Within ML-RPBE, the (1 1 0) surface of Fe₄TcAs₄ (iron technetium arsenide) in #87 is found to have a RPBE ΔE_ads(*H) of 0.17 eV.
SiTeON glass (34.7 at.% Si, 2.2 at.% Te, 41.6 at.% O and 21.5 at.% N) was studied in ML-r²SCAN+rVV10 (remark: a learned potential made the glass), where its density equals 2.78 g cm⁻³.
Within ML-r²SCAN+rVV10, Te-Si-Se glass (35 at.% Si and 28 at.% Se, balance Te) (remark: a learned potential made the glass) is found to have an E-modulus of 15.6 GPa.
the ZnSSe (Se fraction 0.875)–InGaAs (In fraction 0.125) heterointerface, coherently strained to (001)-oriented MgS was studied in ML-HSE06 + SOC (remark: this method failed a lab check), where its Ec(In₀.₁₂₅Ga₀.₈₇₅As) - Ec(ZnS₀.₁₂₅Se₀.₈₇₅) equals -0.24 eV.
Within ML-r²SCAN+rVV10, tetragonal TiAl(110) on tetragonal CuInS₂(101) (remark: this method failed a lab check) is found to have a work of separation (WoS) of 1.97 J m-2.
The (1 0 0) surface of Mo-Al compound Mo₂Al₃ in #43 was studied in ML-r²SCAN, where its work function equals 4.31 eV.
Within ML-r²SCAN+rVV10, AgScP₂Se₆ in #163 is found to have a mh* of 1.80 m_0.
Within ML-r²SCAN, Na3SiTe3 in P21/c is found to have an ε∞ (r2SCAN) of 5.31.
Within ML-r²SCAN, the (2 1 0) surface of Hf₄NiGe₄ (hafnium nickel germanide) in #62 is found to have a surface energy per unit area of 1.50 J m-2.
Within ML-r²SCAN, Lu₄AgTeHO₆ in #11 is found to have a shear modulus of 35.9 GPa.
Within ML-r²SCAN+rVV10 with HSE06 band edges, Au(001) in contact with AlF₃(11−20) is found to have a barrier height ΦBn of 1.99 eV.
Within ML-r²SCAN+rVV10, AlMo₄S₈ (aluminum molybdenum sulfide) in #160 (remark: without LO-TO splitting) is found to have a highest-frequency Γ mode without LO–TO splitting of 493 1/cm.
Li₂(OH)Cl in #62 was studied in ML-PBEsol+U, where its static εr equals 4.75.
the Co-Ga compound Co₅Ga in #147 was studied in ML-r²SCAN, where its E_f equals -0.03 eV atom⁻¹.
Within ML-r²SCAN+U+rVV10 and HSE06, Ni₂Te₂O₇F₂ in #2 is found to have a static εr of 8.1.
Within ML-r²SCANh, CaLa₂ZrO₆ (calcium lanthanum zirconium oxide) in #148 is found to have a static εr of 35.5.